* Ru2GeSi (space group Pmma), (111) surface: ML-RPBE RPBE adsorption energy of N 0.5 eV
* La$_{2}$HfO$_{4}$ (113) surface (space group P4$_{2}$/mmc, No. 131): ML-r2SCAN oxygen adsorption energy calculated with the r²SCAN functional -3.3 eV
* YPd$_{6}$Sn (112) surface (space group P4/mmm, No. 123): an ML model of the study of adsorption in HSE06 (starting from r²SCAN's structures) HSE06 adsorption energy of C 2.8 eV
* YFe3Co4Cu2Ge3 (space group Pmma), (100) surface: ML-RPBE RPBE adsorption energy of H -0.7 eV
* V$_{2}$NiAu (221) surface (space group P4/mmm, No. 123): ML-r2SCAN oxygen adsorption energy calculated with the r²SCAN functional -2.4 eV
* AlRuTa$_{2}$O$_{8}$ (010) surface (space group Cmm2, No. 35): ML-r2SCAN hydrogen adsorption energy calculated with the r²SCAN functional -0.4 eV
* CeNiRhAs$_{2}$ (101) surface (space group P4/nmm, No. 129): an ML model of the study of adsorption in HSE06+D4 (starting from r²SCAN's structures) CO adsorption energy (HSE06+D4) -1.6 eV
* Hf$_{2}$IrGe$_{2}$ (010) surface (space group C2/m, No. 12): an ML model of the study of adsorption in HSE06+D4 (starting from r²SCAN's structures) H adsorption energy (HSE06+D4) -1.1 eV
* BaMg$_{5}$Ni$_{2}$ (103) surface (space group Immm, No. 71): an ML model of the study of adsorption in HSE06+D4 (starting from r²SCAN's structures) F adsorption energy (HSE06+D4) -2.4 eV
* Fe$_{5}$Ir$_{2}$Ga (113) surface (space group P4/mmm, No. 123): ML-RPBE RPBE adsorption energy of S -1.9 eV
* Fe$_{3}$Zn$_{2}$ (0001) surface (space group R$\bar{3}$m, No. 166): ML-RPBE RPBE adsorption energy of C 3.3 eV
* Ir$_{2}$Al$_{3}$Si$_{2}$ (001) surface (space group Cm, No. 8): ML-RPBE RPBE adsorption energy of N -0.2 eV
* Zr3Nb12V10Se40 (space group P-31m), (20-21) surface: ML-RPBE RPBE adsorption energy of O -1.0 eV
* Rb2SnTeS2 (space group Imm2), (101) surface: ML-r2SCAN fluorine adsorption energy calculated with the r²SCAN functional 0.0 eV
* Na4Nb2S11 (space group C2), (10-1) surface: an ML model of the study of adsorption in HSE06+D4 (starting from r²SCAN+rVV10's structures) O adsorption energy (HSE06+D4) 1.6 eV
* RbMgBi2O6 (space group P21/c), (10-1) surface: an ML model of the study of adsorption in HSE06 (starting from r²SCAN's structures) adsorption energy E$_{ads}$ of OH calculated with the HSE06 hybrid functional 0.9 eV
* Ti$_{3}$Al$_{3}$C$_{5}$ (001) surface (space group Amm2, No. 38): ML-RPBE RPBE adsorption energy of N -0.7 eV
* BaCaNi$_{3}$In$_{2}$ (001) surface (space group Pmma, No. 51): ML-RPBE RPBE adsorption energy of H -0.4 eV
* Pt$_{2}$AuIn$_{2}$ (0001) surface (space group P$\bar{3}$m1, No. 164): an ML model of the study of adsorption in HSE06 (starting from r²SCAN's structures) HSE06 adsorption energy of H -0.3 eV
* BaNi3F6 (space group Cmmm), (021) surface: an ML model of the study of adsorption in HSE06 (starting from r²SCAN's structures) adsorption energy E$_{ads}$ of CO calculated with the HSE06 hybrid functional -0.7 eV
* Mn$_{3}$CuAg$_{2}$Ir$_{18}$ (111) surface (space group Pmm2, No. 25): ML-r2SCAN r2SCAN E$_{ad}$(OOH) 3.0 eV
* Ca2C (space group P4/mmm), (201) surface: an ML model of the study of adsorption in HSE06+D4 (starting from r²SCAN's structures) OH adsorption energy (HSE06+D4) -2.5 eV
* HfY$_{3}$ (010) surface (space group Immm, No. 71): ML-r2SCAN r2SCAN E$_{ad}$(OH) -2.8 eV
* EuSnO$_{3}$ (100) surface (space group C2/c, No. 15): ML-RPBE RPBE-calculated adsorption energy E$_{ads}$ for OH -0.4 eV